These calculated values have been blurred a little, so none is exact

Task: estimate the approximate HSE06 result for the O_N-S_N complex in wurtzite AlN.
Answer: binding energy (positive if they attract) (between neutral defects) 2.18 eV

Q: What does approximate HSE06 give for the La_Hf substitutional defect next to one H atom in an interstitial position in HfO2 in Pca21 (remark: the host may rearrange around La_Hf–H_i(+2); the host may rearrange around La_Hf(+1))?
A: The fixed-charge binding energy for La_Hf(+1) + H_i(+1) → La_Hf–H_i(+2) is -0.24 eV.